Machine-learning estimates for real and hypothetical materials (not calculations):

crystal & symmetry & theory & conduction-band effective mass parallel to the ab plane [m_0] \\
\hline
CsInBr2F2 & I4_1/a & ML-r2SCAN+rVV10 & 0.5 \\
Ba6Al5O15 & R32 & ML-r2SCAN & 19 \\
Ac4O4BrF3 & P4mm & ML-r2SCAN & 0.5 \\
YAlTe3 & R-3 & ML-r2SCAN & 0.6 \\
MgCdSi2P4 & I-4 & ML-r2SCAN & 0.3 \\
SnSbTe2I & P321 & ML-r2SCAN+rVV10 & 0.22 \\
RbNaNdTaO5 & P4/nmm & ML-r2SCAN & 0.7 \\
Ba3BN3 & P4/mmm & ML-r2SCAN & 0.4 \\